ML estimates

When VTiMg2 (C2/m) is calculated with ML-r²SCAN, the formation energy per atom is 0.1 eV/atom.

We ran ML-r²SCAN on the crystalline PdRe/a-Al2O3 interface (remark: a learned potential made the glass) and found that its W_sep (unrelaxed) is 1.7 J/m².

When Ca2VO3(SbO4) (Cm) is calculated with ML-r2SCAN+U and HSE06, the static k value is 9.

When SbCrWO6 (P-31c) is calculated with ML-r2SCAN+U, the valence-band hole effective mass is 1.5 mₑ.